ML-r2SCAN+rVV10 gives HfSeS (Aem2, #39) a ΔHf of -1.64 eV atom⁻¹.
ML-r2SCAN+rVV10 gives the (010) surface of Sn3SbSe2 (Cmc21) a WF of 4.34 eV.
ML-r2SCAN with HSE06 band edges gives H-terminated diamond(100) with a HfNi2Si2 overlayer (remark: this method failed a lab check) an n-type barrier height of 4.91 eV.
ML-HSE06 predicts that Cl on O's site in ZnGd2O4 (Fd-3m) (remark: further charges may be stable) has a (+/0) thermodynamic transition level above the valence band edge of 4.08 eV.
ML-r2SCAN+rVV10 with HSE06 band edges gives a barium monovacancy (VBa) in CuAgBaSe2 (Pnma, #62) (remark: further charges may be stable) a (+/0) thermodynamic transition level above the valence band edge of 0.01 eV.
ML-r2SCAN+rVV10 with HSE06 band edges gives hexagonal Re(10-10)/Ruddlesden-Popper Ba2ZrS4(001) (remark: this method failed a lab check) an n-type barrier height of -0.87 eV.
ML-r2SCAN+rVV10 predicts that cubic NaBr(100) on cubic K2PtCl6(100) (remark: this method failed a lab check) has an ideal work of separation (W_sep) of 0.17 J m-2.
ML-r2SCAN+U gives V4CaO11 (Cmcm, #63) (remark: without LO-TO splitting) a highest phonon wavenumber at q = 0 (without LO–TO splitting) of 1068 cm⁻¹.